ML-r2SCAN+rVV10 gives W(110) on Mo-ended SrMoO3(001) (cubic perovskite structure) (remark: this method failed a lab check) a work of separation of 3.29 J/m².
ML-r2SCAN+rVV10 gives andalusite-structured Al$_2$SiO$_5$(001) with a Ti(0001) overlayer (remark: this method failed a lab check) a work of separation of 2.14 J/m².